Estimates for ideal, clean interfaces

1. Pnma NiSi(001) on P63/mmc Mo2GaC(10-12): ML-predicted r2SCAN+rVV10 work of separation 3 J/m²
2. tetragonal Nb₅Ge₃(101) with a monoclinic MoO₂(10-1) overlayer: ML-predicted r2SCAN+rVV10 work of separation 3 J/m²